Within ML-r2SCAN with HSE06 band edges, a Dy antisite on the Nb site in Sr2DyNbO6 (No. 14) (remark: further charges may be stable; 4f levels left out) is found to have an acceptor level (-/0) above Ev of 1.02 eV.
A substitutional W impurity at the Ta site in Ag3TaS4 (No. 215) was studied in ML-r2SCAN+rVV10 with HSE06 band edges (remark: further charges may be stable), where its acceptor level (-/0) above Ev equals 2.44 eV.
Ge on As's site in BeSnAs2 (I-42d) was studied in ML-HSE (remark: further charges may be stable), where its acceptor level (-/0) above Ev equals 0.21 eV.
Within ML-r2SCAN with HSE06 band edges, a substitutional Sn impurity at the H site in TlCoO2(OH)2 (No. 7) (remark: further charges may be stable) is found to have an acceptor level (-/0) above Ev of 2.09 eV.
Within ML-DD-RSH-CAM, a substitutional vanadium impurity at the Al site in AlN (No. 136) (remark: further charges may be stable) is found to have an acceptor level (-/0) above Ev of 4.86 eV.
Within ML-r2SCAN with HSE06 band edges, a substitutional Zr impurity at the Y site in Y2Mo4O15 (No. 14) (remark: further charges may be stable) is found to have an acceptor level (-/0) above Ev of 4.77 eV.
A substitutional P impurity at the S site in FrLi3S2 (No. 12) was studied in ML-HSE (remark: further charges may be stable), where its acceptor level (-/0) above Ev equals 1.74 eV.
Within ML-DD-RSH-CAM, a F vacancy defect in C16H10F2N2 (No. 14) (remark: further charges may be stable) is found to have an acceptor level (-/0) above Ev of 4.52 eV.
Within ML-r2SCAN+rVV10 with HSE06 band edges, a substitutional Li impurity at the Mg site in ordered Mg0.5Zn0.5Se (No. 31) (remark: further charges may be stable) is found to have an acceptor level (-/0) above Ev of 0.55 eV.
A substitutional As impurity at the Te site in chalcopyrite AgGaTe2 was studied in ML-HSE (remark: further charges may be stable), where its acceptor level (-/0) above Ev equals 0.12 eV.
A substitutional Cl impurity at the O site in NaPr(SeO4)2 (No. 2) was studied in ML-r2SCAN with HSE06 band edges (remark: further charges may be stable; 4f levels left out), where its acceptor level (-/0) above Ev equals 2.96 eV.
Within ML-HSE, a C self-interstitial in C14H12N2O (No. 2) (remark: further charges may be stable) is found to have an acceptor level (-/0) above Ev of 2.87 eV.
A substitutional O impurity at the F site in ZrF4 (No. 14) was studied in ML-r2SCAN with HSE06 band edges (remark: further charges may be stable), where its acceptor level (-/0) above Ev equals 3.53 eV.
A substitutional Sc impurity at the Ga site in Ga5As3S3 (No. 25) was studied in ML-DD-RSH-CAM (remark: further charges may be stable), where its acceptor level (-/0) above Ev equals 1.95 eV.
Within ML-HSE, Ga on N's site in ScGa3N4 (Cm) (remark: further charges may be stable) is found to have an acceptor level (-/0) above Ev of 2.54 eV.
An Al vacancy defect in ordered AgAlTe0.5Se1.5 (No. 5) was studied in ML-HSE (remark: further charges may be stable), where its acceptor level (-/0) above Ev equals 0.78 eV.
A substitutional S impurity at the Te site in RuTe2 (No. 58) was studied in ML-r2SCAN with HSE06 band edges (remark: further charges may be stable), where its acceptor level (-/0) above Ev equals 0.90 eV.
A substitutional Si impurity at the Mg site in MgBe3Se4 (No. 215) was studied in ML-HSE (remark: further charges may be stable), where its acceptor level (-/0) above Ev equals 3.31 eV.
A substitutional O impurity at the S site in ordered Al2CSe0.5S0.5 (No. 82) was studied in ML-r2SCAN with HSE06 band edges (remark: further charges may be stable), where its acceptor level (-/0) above Ev equals 2.62 eV.
Within ML-HSE, As on Se's site in PbSe (Fm-3m) (remark: further charges may be stable) is found to have an acceptor level (-/0) above Ev of 0.00 eV.
A substitutional N impurity at the S site in ordered AgGaSe0.5S1.5 (No. 5) was studied in ML-HSE (remark: further charges may be stable), where its acceptor level (-/0) above Ev equals 0.46 eV.
A substitutional Al impurity at the Ge site in GeS2 (No. 137) was studied in ML-HSE (remark: further charges may be stable), where its acceptor level (-/0) above Ev equals 0.55 eV.
A S vacancy defect in InGe2S3 (No. 12) was studied in ML-DD-RSH-CAM (remark: further charges may be stable), where its acceptor level (-/0) above Ev equals 0.99 eV.
Fe on Hf's site in Ca2HfTiO6 (P4mm) was studied in ML-r2SCAN with HSE06 band edges (remark: further charges may be stable), where its acceptor level (-/0) above Ev equals 1.45 eV.
C on N's site in Ca3BN3 (P4/mmm) was studied in ML-r2SCAN with HSE06 band edges (remark: further charges may be stable), where its acceptor level (-/0) above Ev equals 0.10 eV.
A substitutional N impurity at the S site in Ag3AsS4 (No. 31) was studied in ML-r2SCAN with HSE06 band edges (remark: further charges may be stable), where its acceptor level (-/0) above Ev equals 0.59 eV.
Within ML-r2SCAN+rVV10 with HSE06 band edges, a substitutional Nb impurity at the W site in W3Te2Se4 (No. 187) (remark: further charges may be stable) is found to have an acceptor level (-/0) above Ev of 0.10 eV.
A substitutional Dy impurity at the K site in RbKAgO(NO3) (No. 2) was studied in ML-r2SCAN with HSE06 band edges (remark: further charges may be stable; 4f levels left out), where its acceptor level (-/0) above Ev equals 2.46 eV.
A substitutional Ga impurity at the Ge site in K4GeO4 (No. 2) was studied in ML-r2SCAN with HSE06 band edges (remark: further charges may be stable), where its acceptor level (-/0) above Ev equals 2.34 eV.
Within ML-HSE, a substitutional O impurity at the F site in SrSnF6 (No. 148) (remark: further charges may be stable) is found to have an acceptor level (-/0) above Ev of 4.99 eV.
Within ML-HSE, a substitutional C impurity at the P site in SrZnPF (No. 129) (remark: further charges may be stable) is found to have an acceptor level (-/0) above Ev of 0.58 eV.
Within ML-r2SCAN with HSE06 band edges, a substitutional As impurity at the Si site in MgSiN2 (No. 33) (remark: further charges may be stable) is found to have an acceptor level (-/0) above Ev of 3.80 eV.